Surrogate-model predictions for known or invented materials

ML-r2SCAN+rVV10 run on molybdenum diboride (01-12) on top of lead tetrafluoride (001) (remark: this method failed a lab check) finished: interfacial work of separation = 4.0 J/m²
ML-r2SCAN run on BeS in P63/m finished: clamped-ion permittivity ε_∞ computed with the r2SCAN functional = 4.4
ML-r2SCAN+rVV10 with HSE06 band edges run on lithium niobite (0001) contacted by α-W(111) (remark: this method failed a lab check) finished: n-type SBH = 1.4 eV
ML-r2SCAN+U run on Li5Fe3F14 in P-1, #2 finished: estimated VBM–CBM gap = 3.4 eV